Estimated by a model fitted to DFT

We ran ML-estimated HSE06 on a nearest-neighbor Cd(Hf)–Fᵢ pair in ferroelectric orthorhombic HfO₂ and found that its binding energy of the complex (EF = Ev + Eg/2, positive = bound) is 0.06 eV.
We ran surrogate HSE06 on a nearest-neighbor S(C)–Liᵢ pair in 4H-SiC and found that its binding energy of the complex (p-type limit, EF = Ev, positive = bound) is -0.82 eV.